# Learned estimates of DFT results for known or invented materials

Compound  Symmetry  Theory  Imaginary dielectric function ε_2 (interband only) at 0.75 eV
ScMgRh5P2  P4/mmm  ML-r²SCAN  44.8
Y3Pd2IrSn3  #189  ML-r²SCAN  8.0
SmCoGa4  #63  ML-r²SCAN  48.5
Sr2Pd6Sn  #164  ML-r²SCAN  33.9
LaBaRh4  F-43m  ML-r²SCAN  49.1
HfMn2B2  I4/mmm  ML-r²SCAN  34.1
AuIn3Pt2  #15  ML-r²SCAN+rVV10  48.4
tricopper silicide  #139  ML-r²SCAN  31.4
LiTiZn2  #225  ML-r²SCAN  30.2
Sc3InP2  P63/mmc  ML-r²SCAN  17.4
Ca6La9Cu10Ag6Hg4  #62  ML-r²SCAN  58
YTi2Al5Fe2Au  #1  ML-r²SCAN  43.0
ZrCo4Rh  F-43m  ML-r²SCAN  84
CaAuIn2Se4  #121  ML-r²SCAN  2.01
Ba2InAg4Al3  #115  ML-r²SCAN  41.8
Ca6Cu23  #225  ML-r²SCAN  64